## Ca₂IrC (space group I4̄2d)
ML-DFT-r2SCAN results
quasi-static Q_LSPR (−ε1/ε2) at 633 nm: 0.16

## CoNiZnSn (space group F4̄3m)
ML-DFT-r2SCAN results
quasi-static Q_LSPR (−ε1/ε2) at 633 nm: 0.05